Sb2Te3(0001) [R-3m]/Ag2BaSnSe4(001) [I222] interface
functional: ML-r2SCAN+rVV10
remark: this method failed a lab check
work of separation: 0.25 J/m²

PdMgBi4 (space group No. 14)
functional: ML-r2SCAN+rVV10
predicted band gap: 0.00 eV

SmTiAgTl (space group F-43m)
functional: ML-r²SCAN
formation energy: -0.14 eV/atom

largely disordered Pb on amorphous HfSiO4
functional: ML-r²SCAN
remark: a learned potential made the glass; this method failed a lab check
effective work function: 4.22 eV

amorphous Mg60Ta27La13 oxide
functional: an ML model of a learned potential
density: 5.48 g/cm³

CrGe (space group No. 141)
functional: ML-r²SCAN
mean linear thermal expansion at 300 K: 19.4 ppm/K

Hf7Ni9O28 (space group Pbcn)
functional: ML-r²SCAN
electronic permittivity by r2SCAN: 8.2

Ga0.6875Al0.3125As–GaSb0.25As0.75 heterointerface, (001) orientation, at the in-plane lattice constant of GaSb
functional: ML-HSE06+SOC
remark: this method failed a lab check
electron barrier from the first layer into the second: -0.17 eV